Estimated by a model fitted to DFT

formula; symmetry; case; functional; fixed-charge binding energy for Nb_Cu(+1) + Si_Cu(0) → Nb_Cu–Si_Cu(+1) [eV]
Cu2O; Pn-3m; Nb_Cu substitutional defect immediately neighbouring Si occupying one Cu site; ML-predicted HSE06; 0.79